Machine-learning estimates, not calculations

With ML-estimated r²SCAN+rVV10, we obtain for cubic YB12 (100) on rhombohedral LaCuO3 (11-20) a work per unit area to separate the interface into two free surfaces of 3.19 J m-2.
Calculations on Fd-3m Ge(110) on Pnma Sr3GeO(100) with ML-estimated r²SCAN+rVV10 yield a work per unit area to separate the interface into two free surfaces of 1.62 J m-2.